Values estimated by a neural network for known or invented materials.

With ML-DFT-r2SCAN, we obtain for ErSi/O-terminated diamond (111) an energy per unit interface area of -5.92 J/m2.
With ML-DFT-r2SCAN, we obtain for TaB2 on Ge(110) an energy per unit interface area of 1.27 J/m2.
Calculations on TaPd2/AlSb (110) with ML-DFT-r2SCAN yield an energy per unit interface area of 0.15 J/m2.
With ML-DFT-r2SCAN, we obtain for Ta2Ni/AlP (001) an energy per unit interface area of 0.78 J/m2.
With ML-DFT-r2SCAN, we obtain for LaPt5 on Ge(110) an energy per unit interface area of 0.05 J/m2.
With ML-DFT-r2SCAN, we obtain for Cr/InAlP2 (110) an energy per unit interface area of 1.34 J/m2.
With ML-DFT-r2SCAN, we obtain for Ni/CdS (000-1) an energy per unit interface area of 0.86 J/m2.
With ML-DFT-r2SCAN, we obtain for TiNi3 on CdS(000-1) an energy per unit interface area of 0.67 J/m2.
With ML-DFT-r2SCAN, we obtain for VN/AlSb (001) an energy per unit interface area of 0.49 J/m2.
With ML-DFT-r2SCAN, we obtain for Pt3Ga/c-BN (110) an energy per unit interface area of 3.64 J/m2.
With ML-DFT-r2SCAN, we obtain for W5Si3/GaP (001) an energy per unit interface area of 1.46 J/m2.
With ML-DFT-r2SCAN, we obtain for Sc5Sn3/O-terminated diamond (001) an energy per unit interface area of -5.63 J/m2.